ML-r²SCAN gives the (2-1-16) face of actinium iridium oxide (Ac6IrO12) in R-3 (from the bulk band edges) an ionization potential (IP) of 4.78 eV. ML-r²SCAN predicts that the (110) face of GdGaO3 (gadolinium orthogallate) in Imma (from the bulk band edges) has an ionization potential (IP) of 6.70 eV. ML-r2SCAN+rVV10 predicts that the (12-32) face of KAuF6 (potassium hexafluoroaurate) in R-3 (from the bulk band edges) has an ionization potential (IP) of 9.70 eV. ML-HSE06 predicts that the (201) face of Li2MnGe2O7 in P-1 (from the bulk band edges) has an ionization potential (IP) of 8.42 eV. ML-r²SCAN gives the (010) surface of AgMg2InS4 in Pmn21 (from the bulk band edges) an ionization potential (IP) of 6.44 eV. ML-HSE06 gives the (120) face of silver bismuth oxide (Ag3BiO3) in I4_1 (from the bulk band edges) an ionization potential (IP) of 5.64 eV. ML-HSE06 predicts that the (010) face of scandium copper molybdenum oxide (Sc15CuMoO25) in Imm2 (from the bulk band edges) has an ionization potential (IP) of 4.89 eV. ML-r2SCAN+rVV10 predicts that the (112) surface of Mg3ZnN2F2 in Imm2 (from the bulk band edges) has an ionization potential (IP) of 4.28 eV. ML-r²SCAN predicts that the (110) face of cesium copper fluoride (CsCuF4) in Cmc2_1 (from the bulk band edges) has an ionization potential (IP) of 7.43 eV. ML-HSE06 gives the (01-12) face of rubidium lithium aluminum fluoride (Rb2LiAlF6) in R-3m (from the bulk band edges) an ionization potential (IP) of 8.31 eV. ML-r2SCAN+rVV10 predicts that the (011) face of yttrium zinc indium telluride (YZnInTe3) in Cmcm (from the bulk band edges) has an ionization potential (IP) of 4.89 eV. ML-HSE06 gives the (012) face of cesium gold telluride (CsAuTe) in Pmma (from the bulk band edges) an ionization potential (IP) of 4.51 eV. ML-HSE06 gives the (100) face of green phase BaDy2CuO5 (from the bulk band edges) (remark: 4f levels left out) an ionization potential (IP) of 5.42 eV. ML-HSE06 gives the (10-12) face of Sr(OH)Br (strontium hydroxide bromide) in P6_3/mmc (from the bulk band edges) an ionization potential (IP) of 7.06 eV. ML-HSE06 predicts that the (112) face of SrMoO4 (strontium molybdate) in I4_1/a (from the bulk band edges) has an ionization potential (IP) of 8.38 eV. ML-HSE06 predicts that the (110) face of manganese aluminum fluoride (MnAlF5) in Immm (from the bulk band edges) has an ionization potential (IP) of 8.06 eV. ML-HSE06 predicts that the (103) face of CuPN2 in I-42d (from the bulk band edges) has an ionization potential (IP) of 6.23 eV. ML-HSE06 gives the (20-1) face of Cu2CdSiSe3S in Cm (from the bulk band edges) an ionization potential (IP) of 5.74 eV. ML-HSE06 gives the (001) face of In5P3Te3 in P222_1 (from the bulk band edges) an ionization potential (IP) of 5.09 eV. ML-r2SCAN+rVV10 gives the (102) face of cesium lanthanum tantalum oxide (CsLaTa2O7) in P4/mmm (from the bulk band edges) an ionization potential (IP) of 6.24 eV. ML-r2SCAN+rVV10 predicts that the (001) surface of ZnIn2SnP4 in I-42m (from the bulk band edges) has an ionization potential (IP) of 4.97 eV. ML-r²SCAN gives the (100) face of Lu2GeO4 in Pnma (from the bulk band edges) an ionization potential (IP) of 5.34 eV. ML-r²SCAN gives the (011) face of niobium molybdenum oxide (Nb2Mo2O11) in Imm2 (from the bulk band edges) an ionization potential (IP) of 8.51 eV. ML-r²SCAN predicts that the (130) face of magnesium zirconium oxide (MgZr2O5) in Cmcm (from the bulk band edges) has an ionization potential (IP) of 6.85 eV. ML-HSE06 predicts that the (11-20) face of magnesium mercury selenide (MgHgSe2) in P3m1 (from the bulk band edges) has an ionization potential (IP) of 5.97 eV. ML-HSE06 predicts that the (010) face of cadmium zirconium oxide (Cd2ZrO4) in P2_1/m (from the bulk band edges) has an ionization potential (IP) of 7.02 eV. ML-HSE06 predicts that the (110) face of Y2(CN2)3 (yttrium carbodiimide) in C2/m (from the bulk band edges) has an ionization potential (IP) of 6.53 eV. ML-HSE06 predicts that the (110) face of lithium manganese chromium oxide (LiMnCrO4) in P4_122 (from the bulk band edges) has an ionization potential (IP) of 6.58 eV. ML-r2SCAN+U predicts that the (010) face of MnGa2TeO8 in Cmmm (from the bulk band edges) has an ionization potential (IP) of 7.94 eV. ML-r²SCAN predicts that the (001) face of double perovskite strontium copper tellurate (from the bulk band edges) has an ionization potential (IP) of 3.52 eV. ML-r²SCAN predicts that the (11-20) face of YbHgTe3O8 in P6_3/mmc (from the bulk band edges) has an ionization potential (IP) of 4.51 eV. ML-HSE06 gives the (010) face of calcium tantalum phosphide (Ca2TaP3) in Cmc2_1 (from the bulk band edges) an ionization potential (IP) of 4.24 eV.